Pd3Pr13Sb6Sn6 in Cmmm was studied in ML-r2SCAN, where its transverse elastic wave velocity v_t equals 2.18 km/s.

La2Mg2O in Cmcm was studied in ML-r2SCAN, where its ρλ figure of merit along the worst transport axis equals 44.2 ×10⁻¹⁶ Ω m².